Machine-learning estimates for materials that may not exist.

Sc2GeTe4 (space group Fd-3m, no. 227) by ML-DD-RSH-CAM with spin-orbit coupling → estimated energy gap 0.72 eV
SnGe2Se6 (space group C2/c, no. 15) by ML-GW (G₀W₀@r2SCAN) → estimated energy gap 2.07 eV
Hf15WO32 (space group Im-3m, no. 229) by ML-G₀W₀@HSE06 with spin-orbit coupling → estimated energy gap 3.06 eV
Pr3HfAs2Br7 (space group P-4, no. 81) by ML-DFT-HSE06 (remark: 4f levels left out) → estimated energy gap 1.56 eV
Mn2GaFe3O9 (space group Ibca, no. 73) by ML-DFT-HSE06 → estimated energy gap 2.42 eV
CaTi2CN2 (space group P-3m1, no. 164) by ML-DFT-HSE06 → estimated energy gap 0.00 eV
NaYCl4 (space group P-1) by ML-DFT-HSE06 → estimated energy gap 5.88 eV
Cs3Rb2Sb5Se9S6 (space group Immm) by ML-DFT-HSE06 → estimated energy gap 2.26 eV
MoC53 (space group F-43m, no. 216) by ML-DFT-HSE06 → estimated energy gap 2.60 eV
K23AgNb8O32 (space group Cm) by ML-DFT-HSE06 → estimated energy gap 4.20 eV
Cs4NaNp3S8 (space group R-3m, no. 166) by ML-DFT-HSE06 → estimated energy gap 1.15 eV
C14H17FN2O2S (space group P21) by ML-DFT-HSE06 → estimated energy gap 4.78 eV
C13H17Nb3O (space group Cc) by ML-DFT-HSE06 → estimated energy gap 2.81 eV
Zn2In4Se3S2 (space group P4mm) by ML-DFT-HSE06 → estimated energy gap 0.23 eV
ZrSi2O6 (space group C2/c) by ML-DFT-HSE06 → estimated energy gap 6.91 eV
MnZn2Ni3O10 (space group C2/c, no. 15) by ML-DFT-HSE06 → estimated energy gap 1.80 eV
divanadium pentasulfide (space group P6/mmm, no. 191) by ML-DFT-HSE06 → estimated energy gap 0.00 eV
In2O(PO4) (space group P63/mmc) by ML-DFT-HSE06 → estimated energy gap 0.62 eV
Sn3InGa2Te6 (space group I-4, no. 82) by ML-HSE06+D3 → estimated energy gap 0.00 eV
Sc8CS4 (space group R-3m, no. 166) by ML-DFT-HSE06 → estimated energy gap 0.00 eV
Eu2Te4O11 (space group C2/c, no. 15) by ML-DD-RSH-CAM with spin-orbit coupling → estimated energy gap 3.81 eV
C19H12F6O (space group Pc, no. 7) by ML-DFT-HSE06 → estimated energy gap 3.82 eV
KCr(SeO4)2 (space group C2/m, no. 12) by ML-DFT-HSE06 → estimated energy gap 4.48 eV
Cs2ScU3O12 (space group R-3m) by ML-DFT-HSE06 → estimated energy gap 3.04 eV